Estimated by a model fitted to DFT

Within ML-r2SCAN+rVV10, the Fm-3m ZrO<sub>2</sub>(110)/Pn-3m Cu<sub>2</sub>O(110) interface is found to have a work of separation of 1.53 J/m².
the Fd-3m MgAl<sub>2</sub>O<sub>4</sub>(111)/Pbcm CaNb<sub>2</sub>O<sub>4</sub>(010) interface was studied in ML-r2SCAN+rVV10, where its work of separation equals 2.92 J/m².